formula, symmetry, functional, remark, result
HgCu2GeS4 (010), "Pmn21, No. 31", ML-r2SCAN+rVV10, -, ionization energy 5.24 eV
TaN(100)/1L-SnSe2, -, ML-r2SCAN+rVV10 with HSE06 band edges, this method failed a lab check, electron barrier 0.06 eV
Sr0.5Pb0.5Zr0.5Hf0.5O3/BiAl0.5Sc0.5O3 on Ba0.5Sr0.5ZrO3(001), -, an ML model of a dielectric-dependent hybrid + SOC, this method failed a lab check, hole barrier from the first layer into the second 0.14 eV
InP(100) [F-43m]/WB(001) [I41/amd] interface, -, ML-r2SCAN+rVV10, this method failed a lab check, work of separation 2.30 J/m²